Surrogate-model predictions

Compound & Symmetry & System & Method & Remark & Result \\
\hline
4H-SiC & P63mc & Mg_Si substitution next to a Si atom occupying a C site & ML-HSE06 & - & binding energy (positive if they attract) (between neutral defects) 1.42 eV \\
HfZrO4 & Pc & Cd on Hf's site next to a vacancy of O, an ordered alloy & ML-estimated HSE06 & shallow levels aren't counted & 0/-2 charge-state transition energy above the VBM 4.08 eV \\
wurtzite GaN & - & S_N-Ti_Ga pair & estimated HSE06 & - & defect-pair binding energy for S_N(+1) + Ti_Ga(+1) → S_N–Ti_Ga(+2) -0.55 eV \\
Al2O3 & C2/m & interstitial Mn atoms [+1], θ-phase & estimated r2SCAN & - & migration barrier 0.38 eV \\
Si3N4 & - & interstitially diffusing C in charge state -2, β-phase & ML-r2SCAN & - & hopping barrier for long-range diffusion 1.01 eV \\
In0.5Ga0.5As, with In and Ga in alternate (001) planes (the real alloy is mostly random) & - & Mg_Ga-Si_Ga pair & ML-predicted HSE06 & - & binding energy for E_F pinned at the valence band's top 0.29 eV \\
Si2N2O & Cmc21 & single O atom replacing N and Be at an interstitial site on neighbouring sites & ML-estimated HSE06 & shallow levels aren't counted & (-1/-2) level measured from the valence band maximum 6.23 eV \\
zinc-blende InP & F-43m & one N atom in place of a host P atom paired with the Nb_In substitutional defect at nearest-neighbour distance & ML-predicted HSE06 & shallow levels aren't counted & transition level for +2/+1 relative to the VBM 0.53 eV \\
zinc-blende BN & - & O on the N sublattice immediately neighbouring an extra Ni atom between lattice sites & ML-HSE06 & shallow levels aren't counted & transition level above valence band (+2/+1) 1.64 eV \\
CaF2 & Fm-3m & empty Ca lattice site and In substituting for Ca side by side & ML-predicted HSE06 & shallow levels aren't counted & transition level above valence band (0/-1) 1.52 eV \\
tetragonal SrTiO3 & I4/mcm & V_Sr defect and Si occupying one Sr site side by side & estimated HSE06 & - & binding energy with pair and constituents neutral 5.17 eV \\
wurtzite AlN & - & S_N substitution next to an extra, interstitial Mn atom & ML-HSE06 & - & binding energy (positive if they attract) (S_N(+1) + Mn_i(+2) → S_N–Mn_i(+3)) -1.34 eV \\
α-quartz SiO2 & - & P-on-Si substitution as a nearest neighbour of one Y atom in place of a host Si atom & ML-predicted HSE06 & shallow levels aren't counted & (+1/0) level measured from the valence band maximum 1.15 eV \\
diamond & - & interstitial H beside a Bi atom occupying a C site & ML-HSE06 & - & energy released by the reaction Bi_C(-1) + H_i(-1) → Bi_C–H_i(-2) -0.33 eV \\
monoclinic ZrO2 & P21/c & substitutional Ca on the Zr site paired with a single Mo atom replacing Zr at nearest-neighbour distance & ML-HSE06 & - & binding energy evaluated at the conduction band's bottom -0.28 eV \\
cubic CdTe & - & nearest-neighbor pair of an extra, interstitial N atom and a Li_i interstitial & estimated HSE06 & - & pair binding energy at total charge 0 0.74 eV \\
diamond cubic Si & Fd-3m & single As atom replacing Si paired with substitutional O on the Si site at nearest-neighbour distance & ML-HSE06 & shallow levels aren't counted & thermodynamic +1/0 level above the valence band 0.71 eV \\
monoclinic HfO2 & - & complex of a V_Hf vacancy and a V_Hf vacancy & ML-HSE06 & - & pair binding energy at total charge -8 -1.76 eV \\
Au & - & Ge substituting Au and migrating via a Au vacancy, fcc & surrogate r2SCAN & - & migration barrier 0.29 eV \\
cubic Y2O3 & - & nearest-neighbor pair of a Be atom at an interstitial site and a F atom occupying an O site & ML-estimated HSE06 & - & binding energy for E_F pinned at mid-gap -0.6 eV \\
zinc-blende ZnS & - & W interstitial in the +3 charge state & surrogate r2SCAN & - & hopping barrier for long-range diffusion 1.27 eV \\
bulk 2H-WSe2 & - & Al on W's site next to As on Se's site & surrogate HSE06 & shallow levels aren't counted & ε(-2/-3) − E_V 1.06 eV \\
NiSi2 & Fm-3m & Ga hopping via vacancies, fluorite-type, on Ni's site, paired with a vacancy of Ni & ML-r2SCAN & - & diffusion barrier 3.45 eV \\
hafnon, HfSiO4 & - & La substituting for Hf paired with an extra, interstitial Cl atom & surrogate HSE06 & - & binding energy of the -1 complex 0.54 eV \\
crystalline InGaZnO4, with Ga and Zn ordered in rows & - & nearest-neighbor pair of a Na interstitial and the O vacancy & surrogate HSE06 & - & pair binding energy (v_O(0) + Na_i(+1) → v_O–Na_i(+1)) 0.3 eV \\
zinc-blende ZnTe & - & Sc_Zn-V_Zn pair, q = -1 & ML-predicted r2SCAN & - & long-range migration barrier 1.34 eV \\
rutile SnO2 & - & C on the O sublattice in the first coordination shell of substitutional Fe on the Sn site & ML-HSE06 & - & charge-conserving binding energy for C_O(-1) + Fe_Sn(0) → C_O–Fe_Sn(-1) 0.33 eV \\
Ge & Fd-3m & Cr_int [+2], diamond-cubic & surrogate HSE06 & - & migration enthalpy 0.57 eV \\
TiO2 & I41/amd & Pt in interstitial configuration carrying total charge +4, anatase & ML-predicted r2SCAN & - & migration enthalpy 1.9 eV \\
2H-MoS2 & P63/mmc & complex of one Ta atom in place of a host Mo atom and the Nb-on-Mo substitution at nearest-neighbour separation & ML-HSE06 & - & complex binding energy with E_F at the conduction band's bottom -0.58 eV \\
zinc-blende GaP & F-43m & Se_P-H_i pair & estimated HSE06 & shallow levels aren't counted & +2/0 level, VBM-referenced 0.66 eV \\
α-quartz GeO2 & - & Fe_i defect next to the Li_Ge substitutional defect & estimated HSE06 & - & binding energy (Fermi level at mid-gap) 3.94 eV \\